A fitted model's guesses for known or invented materials (not first-principles results):

With ML-r²SCAN+rVV10 with HSE06 band edges, we obtain for P63/mmc lithium peroxide (11-20) covered by P6422 tantalum disilicide (10-10) (remark: this method failed a lab check) an electron barrier of 1.40 eV.
With ML-r²SCAN+rVV10 with HSE06 band edges, we obtain for P63/mmc PtSn(10-10) on R-3m NaScO2(0001) (remark: this method failed a lab check) an electron barrier of 4.25 eV.
Calculations on Fm-3m thulium nitride (100) covered by R32 nickel subsulfide (21-31) with ML-r²SCAN+rVV10 with HSE06 band edges (remark: this method failed a lab check; 4f levels left out) yield an electron barrier of 0.30 eV.
Calculations on F-43m indium phosphide (110) covered by Fm-3m copper(111) with ML-r²SCAN+rVV10 with HSE06 band edges (remark: this method failed a lab check) yield an electron barrier of 0.26 eV.
With ML-r²SCAN+rVV10 with HSE06 band edges, we obtain for R-3c zinc carbonate (10-14) covered by Cmcm zirconium disilicide (001) (remark: this method failed a lab check) an electron barrier of 2.16 eV.
With ML-r²SCAN+rVV10 with HSE06 band edges, we obtain for P21/c hafnium oxide (10-1) covered by R-3m Bi4Se3(0001) (remark: this method failed a lab check) an electron barrier of 2.63 eV.
Calculations on Pnma molybdenum trioxide (100) covered by Fm-3m lanthanum monotelluride (100) with ML-r²SCAN+rVV10 with HSE06 band edges (remark: this method failed a lab check) yield an electron barrier of 0.18 eV.
With ML-r²SCAN+rVV10 with HSE06 band edges, we obtain for Fm-3m SnF3(110) covered by Fm-3m nickel disilicide (110) (remark: this method failed a lab check) an electron barrier of 1.25 eV.
Calculations on Fm-3m Pb(111) on C2/c Ba2ZnO3(001) with ML-r²SCAN+rVV10 with HSE06 band edges (remark: this method failed a lab check) yield an electron barrier of 1.45 eV.
Calculations on I41/amd titanium dioxide (112) covered by Pnma nickel monosilicide (111) with ML-r²SCAN+rVV10 with HSE06 band edges (remark: this method failed a lab check) yield an electron barrier of 0.23 eV.
Calculations on Imm2 Cu2GeTe3(121) on R3m InGaZnO4(11-20) with ML-r²SCAN+rVV10 with HSE06 band edges (remark: this method failed a lab check) yield an electron barrier of 0.36 eV.
With ML-r²SCAN+rVV10 with HSE06 band edges, we obtain for P-3m1 Ce2N2Se(01-11) covered by P-6m2 tungsten carbide (10-11) (remark: this method failed a lab check) an electron barrier of 0.44 eV.
With ML-r²SCAN+rVV10 with HSE06 band edges, we obtain for R-3c iridium trifluoride (0001) covered by P63/mmc dysprosium(0001) (remark: this method failed a lab check; 4f levels left out) an electron barrier of 1.44 eV.
Calculations on Pm-3m cesium auride (110) covered by Im-3m niobium(110) with ML-r²SCAN+rVV10 with HSE06 band edges (remark: this method failed a lab check) yield an electron barrier of -0.12 eV.
Calculations on Fd-3m silicon(111) covered by P3121 IrGe4(0001) with ML-r²SCAN+rVV10 with HSE06 band edges (remark: this method failed a lab check) yield an electron barrier of 0.60 eV.
With ML-r²SCAN+rVV10 with HSE06 band edges, we obtain for Cm AlGa3N4(010) [wurtzite (11-20)] covered by Cmcm hafnium disilicide (010) (remark: this method failed a lab check) an electron barrier of 1.07 eV.
With ML-r²SCAN+rVV10 with HSE06 band edges, we obtain for P4/nmm bismuth oxyfluoride (001) covered by P4/mmm iron platinum (100) (remark: this method failed a lab check) an electron barrier of 0.52 eV.
With ML-r²SCAN+rVV10 with HSE06 band edges, we obtain for F-43m gallium phosphide (111)B covered by Fm-3m aluminum(111) (remark: this method failed a lab check) an electron barrier of 1.46 eV.
With ML-r²SCAN+rVV10 with HSE06 band edges, we obtain for P63/m Ti3Se4(10-10) on F-43m AlAs(110) (remark: this method failed a lab check) an electron barrier of 0.79 eV.
Calculations on C2/m CoGe(100) on R3m BaTiO3(11-20), fit 2 with ML-r²SCAN+rVV10 with HSE06 band edges (remark: this method failed a lab check) yield an electron barrier of 0.24 eV.
With ML-r²SCAN+rVV10 with HSE06 band edges, we obtain for Ibam silicon disulfide (100) covered by Fm-3m aluminum(111) (remark: this method failed a lab check) an electron barrier of 0.91 eV.
With ML-r²SCAN+rVV10 with HSE06 band edges, we obtain for Pnma LaAsTe(101) covered by Fddd titanium digermanide (010) (remark: this method failed a lab check) an electron barrier of 0.13 eV.
Calculations on Pm-3m LaZn(100) on Cmc21 K2Se3(010) with ML-r²SCAN+rVV10 with HSE06 band edges (remark: this method failed a lab check) yield an electron barrier of 0.13 eV.
With ML-r²SCAN+rVV10 with HSE06 band edges, we obtain for P42/mnm titanium dioxide (100) covered by P6/mmm hafnium diboride (10-11) (remark: this method failed a lab check) an electron barrier of 0.53 eV.